Estimates from a network trained on simulations for real and hypothetical materials (not simulated directly).

Compound & Symmetry & Functional & K$_{0}$ [GPa] \\
\hline
PdPtS$_{2}$ & Pmna & ML-r2SCAN & 125 \\
TaRuSi & Ima2 & ML-r2SCAN & 263 \\
Li$_{2}$MnTe$_{2}$ & P-3m1 & ML-r2SCAN & 35 \\
Pd$_{4}$PtBi & C2/m & ML-r2SCAN & 166 \\
Y4Nb3V3Si4Ge4 & Pnma & ML-r2SCAN & 128 \\
Cu2CTe3 & P3121 & ML-r2SCAN+rVV10 & 53 \\
Er(OH)Se & P21/m & ML-r2SCAN+U & 65 \\
Ca$_{2}$Cu$_{3}$TaGe$_{4}$ & P-4m2 & ML-r2SCAN & 92 \\
Sc3CoSi3 & C2/m & ML-r2SCAN & 118 \\
TmSc$_{2}$Cu$_{12}$Ni$_{3}$ & Cmcm & ML-r2SCAN & 141 \\
Cu2Nb2O7 & P-1 & ML-r2SCAN+U & 103 \\
Si$_{5}$PtZn$_{2}$ & P-4m2 & ML-r2SCAN & 109 \\